Machine-learning estimates, not calculations

BeS(110) covered by RhTe(10-10) was studied in ML-predicted r2SCAN+rVV10 (remark: this method failed a lab check: work of separation), where its work of separation W_sep equals 0.25 J/m².

I41md TaAs(001) on P21/m Ir4Si5(100) was studied in ML-predicted r2SCAN+rVV10, where its work of separation W_sep equals 3.29 J/m².

BeO(0001)B covered by SrCaSn(100) was studied in ML-predicted r2SCAN+rVV10, where its work of separation W_sep equals 1.45 J/m².

Within ML-predicted r2SCAN+rVV10, YCo5(0001) covered by Ni3P(110) is found to have a work of separation W_sep of 3.45 J/m².

Within ML-predicted r2SCAN+rVV10, PtCoO2(0001) covered by Nb3Si(100) is found to have a work of separation W_sep of 6.05 J/m².

Within ML-predicted r2SCAN+rVV10, RuTe2(100) covered by AlSb(100) is found to have a work of separation W_sep of 1.55 J/m².

Within ML-predicted r2SCAN+rVV10, cubic GeTe(110) covered by TaSe3(001) (remark: this method failed a lab check: work of separation) is found to have a work of separation W_sep of 0.41 J/m².

Within ML-predicted r2SCAN+rVV10, LaZn(110) covered by ScB2(10-11) is found to have a work of separation W_sep of 2.48 J/m².

Within ML-predicted r2SCAN+rVV10, NaInS2(10-14) covered by RbCl(110) is found to have a work of separation W_sep of 0.34 J/m².

ScSb(100) covered by CoAl(100) was studied in ML-predicted r2SCAN+rVV10, where its work of separation W_sep equals 3.33 J/m².

Mg3NF3(100) covered by InTe(100) was studied in ML-predicted r2SCAN+rVV10 (remark: this method failed a lab check: work of separation), where its work of separation W_sep equals 0.61 J/m².

CaMg2As2(0001) covered by NdZn(111) was studied in ML-predicted r2SCAN+rVV10 (remark: this method failed a lab check: work of separation), where its work of separation W_sep equals 1.38 J/m².

Within ML-predicted r2SCAN+rVV10, TaN(10-10) [P-6m2] covered by LaMg2(111) is found to have a work of separation W_sep of 2.35 J/m².

Within ML-predicted r2SCAN+rVV10, SiGe(110) covered by Cu2GeSe3(010) is found to have a work of separation W_sep of 1.99 J/m².

Within ML-predicted r2SCAN+rVV10, KAgO(101) covered by BiTaO4(010) is found to have a work of separation W_sep of 0.8 J/m².

Within ML-predicted r2SCAN+rVV10, tetragonal GeO2(110) covered by V2GaC(10-10) (remark: this method failed a lab check: work of separation) is found to have a work of separation W_sep of 1.59 J/m².

SnTe(110) covered by Cu(100) was studied in ML-predicted r2SCAN+rVV10 (remark: this method failed a lab check: work of separation), where its work of separation W_sep equals 1.45 J/m².

Within ML-predicted r2SCAN+rVV10, Imm2 Cu2GeTe3(121) on Pm-3m TaIr3(111) is found to have a work of separation W_sep of 2.53 J/m².

AlF3(01-12) covered by MoP2(010) was studied in ML-predicted r2SCAN+rVV10 (remark: this method failed a lab check: work of separation), where its work of separation W_sep equals 0.67 J/m².

ZnCl2(010) covered by tetragonal GeO2(100) was studied in ML-predicted r2SCAN+rVV10, where its work of separation W_sep equals 0.5 J/m².

ZnGa2Te4(100) covered by ZnIn2Se4(100) was studied in ML-predicted r2SCAN+rVV10, where its work of separation W_sep equals 0.83 J/m².

Fm-3m Co(100) on P-3m1 Zr5Te6(10-10) was studied in ML-predicted r2SCAN+rVV10, where its work of separation W_sep equals 2.47 J/m².

VRh3(111) covered by Mg(0001) was studied in ML-predicted r2SCAN+rVV10, where its work of separation W_sep equals 3.2 J/m².

Within ML-predicted r2SCAN+rVV10, Ba3In2O6(001) covered by RbH(100) is found to have a work of separation W_sep of 0.74 J/m².

Within ML-predicted r2SCAN+rVV10, Ge2Sb2Te5(0001) covered by Ir(111) (remark: this method failed a lab check: work of separation) is found to have a work of separation W_sep of 1.78 J/m².

Within ML-predicted r2SCAN+rVV10, Ru7B3(11-20) covered by YRh2(110) is found to have a work of separation W_sep of 4.53 J/m².

Within ML-predicted r2SCAN+rVV10, Fm-3m TaN(100) on I4/mmm MoSi2(001) is found to have a work of separation W_sep of 3.39 J/m².

Cu(001) on B-ended ScB2(11−21) (aluminium diboride structure) was studied in ML-predicted r2SCAN+rVV10 (remark: this method has passed no lab check, and failed one on pairs that react), where its work of separation W_sep equals 3.44 J/m².

Within ML-predicted r2SCAN+rVV10, Mg2SiO4(100) covered by Pd2Ge(11-21) (remark: this method failed a lab check: work of separation) is found to have a work of separation W_sep of 1.04 J/m².

MgSiAs2(110) covered by KMgH3(110) was studied in ML-predicted r2SCAN+rVV10, where its work of separation W_sep equals 0.87 J/m².

SnO2(110) covered by Co2B(101) was studied in ML-predicted r2SCAN+rVV10 (remark: this method failed a lab check: work of separation), where its work of separation W_sep equals 1.67 J/m².

Ti5Al2C3(0001) covered by HfIr3(111) was studied in ML-predicted r2SCAN+rVV10, where its work of separation W_sep equals 5.63 J/m².